Neural-network predictions for possibly hypothetical materials (not calculations)

We ran ML-r2SCAN+rVV10 with HSE06 band edges on I-4 Hg2GeSe4(001) on I4/mmm Sr2TiO4(001) and found that its hole barrier from Hg₂GeSe₄ into Sr₂TiO₄ is 0.75 eV.
We ran ML-r2SCAN+rVV10 with HSE06 band edges on a film of cubic HfO₂(111) on monoclinic ScNbO₄(110), fit 2 and found that its hole barrier from HfO₂ into ScNbO₄ is 0.54 eV.